Compound  Space group  Method  Remark  Minimal lattice thermal conductivity (k_min) [W m-1 K-1]
Y2Rh6P  Fm-3m  ML-r2SCAN  probably metallic, and in good metals electrons carry most of the heat  0.9
Cr₂PdPt₉  P4/mmm, tetragonal  ML-r2SCAN  probably metallic, and in good metals electrons carry most of the heat  0.79
Ag4Au4Al  I4/mmm  ML-r2SCAN  probably metallic, and in good metals electrons carry most of the heat  0.51
CaIr₂Si  Cmcm, orthorhombic  ML-r2SCAN  probably metallic, and in good metals electrons carry most of the heat  0.77